Estimated by a model fitted to DFT

| crystal | method | remark | work of separation per unit area [J/m2] |
|---|---|---|---|
| TaSi2 (10-10)/RbO (011) | ML-estimated r2SCAN+rVV10 | this method failed a lab check: work of separation | 1.4 |
| Sb (0001)/Hf2N2S (0001) | ML-estimated r2SCAN+rVV10 | this method failed a lab check: work of separation | 0.39 |
| C2/m TaAs2(20-1) on P63mc ZnO(10-10) | ML-estimated r2SCAN+rVV10 | this method failed a lab check: work of separation | 1.12 |
| NaHoS2 (0001)/SiGe (110) | ML-estimated r2SCAN+rVV10 | - | 0.34 |